Task: estimate the ML-HSE06 + SOC result for GaAs0.1875Sb0.8125/InAs on In0.34Al0.66As(001) (remark: this method failed a lab check).
Answer: electron barrier from the first layer into the second -0.90 eV

Task: estimate the ML-HSE06 + SOC result for the interface of In0.375Ga0.625As0.4375P0.5625 with In0.625Al0.375As0.875P0.125, (001) orientation, at the in-plane lattice constant of In0.125Al0.875Sb (remark: this method failed a lab check).
Answer: electron barrier from the first layer into the second 0.26 eV

Task: estimate the ML-HSE06 + SOC result for the interface of InxAl1−xAs (x = 0.125) with InP, (001) orientation, at the in-plane lattice constant of AlAs0.75Sb0.25 (remark: this method failed a lab check).
Answer: electron barrier from the first layer into the second -0.43 eV

Task: estimate the ML-HSE06 + SOC result for the interface of CdS0.375Se0.5625Te0.0625 with ZnxCd1−xTe (x = 0.0625), (001) orientation, at the in-plane lattice constant of MgS0.25Te0.75 (remark: this method failed a lab check).
Answer: electron barrier from the first layer into the second 0.67 eV

Task: estimate the ML-HSE06 + SOC result for the interface of InxAl1−xSb (x = 0.8125) with GaSb, (001) orientation, at the in-plane lattice constant of GaSb (remark: this method failed a lab check).
Answer: electron barrier from the first layer into the second -0.06 eV

Q: What does ML-HSE06 + SOC give for the interface of In0.6875Ga0.3125As0.0625P0.9375 with ZnTe, (001) orientation, at the in-plane lattice constant of GaSb (remark: this method failed a lab check)?
A: The electron barrier from the first layer into the second is 1.14 eV.

Task: estimate the ML-HSE06 + SOC result for InP0.9375Sb0.0625/In0.1875Ga0.8125As on GaAs(001) (remark: this method failed a lab check).
Answer: electron barrier from the first layer into the second 0.02 eV

Task: estimate the ML-HSE06 + SOC result for the interface of Si with Si1−xGex (x = 0.21875), (001) orientation, at the in-plane lattice constant of AlP (remark: this method failed a lab check).
Answer: electron barrier from the first layer into the second 0.17 eV